{"formula": "Bi2Al2SrS7", "sg": "P2/m", "xc": "ML-r2SCAN and r2SCAN+rVV10", "R (below E_g)": 0.190}
{"formula": "MgS4O13", "sg": "C2/c", "xc": "ML-HSE06 hybrid DFT", "R (below E_g)": 0.0409}
{"formula": "NiNa3BO4", "sg": "Pccn", "xc": "ML-HSE06 hybrid DFT", "R (below E_g)": 0.0589}
{"formula": "Mo2SnMnMg2Ba6O18", "sg": "Immm", "xc": "ML-r2SCAN and HSE06", "R (below E_g)": 0.131}
{"formula": "Ti4Pt3CaO12", "sg": "Im-3", "xc": "ML-HSE06 hybrid DFT", "R (below E_g)": 0.214}
{"formula": "AgCo2CsO4", "sg": "I-42m", "xc": "ML-HSE06 hybrid DFT", "R (below E_g)": 0.140}
{"formula": "Co3BS7As", "sg": "Cm", "xc": "ML-HSE06 hybrid DFT", "R (below E_g)": 0.243}
{"formula": "Sn3Sr2O8", "sg": "P63mc", "xc": "ML-r2SCAN meta-GGA", "R (below E_g)": 0.088}
{"formula": "RhAg4F7", "sg": "F-43m", "xc": "ML-r2SCAN meta-GGA", "R (below E_g)": 0.090}
{"formula": "InBaAsO", "sg": "P63mc", "xc": "ML-r2SCAN meta-GGA", "R (below E_g)": 0.209}
{"formula": "Pt15Hf2Ce3O40", "sg": "P-1", "xc": "ML-HSE06 hybrid DFT", "R (below E_g)": 0.202}
{"formula": "Er2La6Ra3Cl14O8", "sg": "P21", "xc": "ML-HSE06 hybrid DFT", "R (below E_g)": 0.089}